Surrogate-model predictions for real and hypothetical materials

amorphous Si57La28B15 oxynitride with 40% N by ML-r2SCAN+rVV10 (remark: a learned potential made the glass) -> dens. 3.9 g/cm³
amorphous Ta2O5-SiO2 (molar ratio 39.9:60.1) by ML-r2SCAN+rVV10 (remark: a learned potential made the glass) -> dens. 5.3 g/cm³
amorphous Ge35Se53As12 by ML-r2SCAN+rVV10 (remark: a learned potential made the glass) -> dens. 4.5 g/cm³
amorphous Ga56Sn36In8 oxide by ML-r2SCAN+rVV10 (remark: a learned potential made the glass) -> dens. 6.0 g/cm³
amorphous SnO2-Lu2O3 (molar ratio 67.5:32.5) by ML-r2SCAN+rVV10 (remark: a learned potential made the glass) -> dens. 7.9 g/cm³
amorphous Zr0.82B0.18O1.64N0.18 by ML-r2SCAN+rVV10 (remark: a learned potential made the glass) -> dens. 5.1 g/cm³
amorphous Ni43Zr43Si14 by ML-r2SCAN meta-GGA (remark: a learned potential made the glass) -> dens. 7.1 g/cm³
amorphous Si56Ba24Mo20 by ML-r2SCAN meta-GGA (remark: a learned potential made the glass) -> dens. 4.6 g/cm³
amorphous B57P16N15Ti12 oxide by ML-r2SCAN+rVV10 (remark: a learned potential made the glass) -> dens. 2.5 g/cm³
amorphous In53Sn23Mg15Zn9 oxide by ML-r2SCAN+rVV10 (remark: a learned potential made the glass) -> dens. 6.3 g/cm³
amorphous Fe58B23Y19 by ML-r2SCAN meta-GGA (remark: a learned potential made the glass) -> dens. 6.1 g/cm³
amorphous As12Te53S23Se12 by ML-r2SCAN+rVV10 (remark: a learned potential made the glass) -> dens. 4.8 g/cm³
amorphous Ta2O5-ZrO2-Nb2O5 (molar ratio 46.5:42.5:11) by ML-r2SCAN+rVV10 (remark: a learned potential made the glass) -> dens. 6.7 g/cm³
amorphous Sb22As57Se21 by ML-r2SCAN+rVV10 (remark: a learned potential made the glass) -> dens. 5.2 g/cm³
amorphous SnO2-ZnO-Al2O3-HfO2 (molar ratio 67.7:19.4:7.5:5.4) by ML-r2SCAN+rVV10 (remark: a learned potential made the glass) -> dens. 6.3 g/cm³
amorphous Se49Te22Bi15Si14 by ML-r2SCAN+rVV10 (remark: a learned potential made the glass) -> dens. 4.8 g/cm³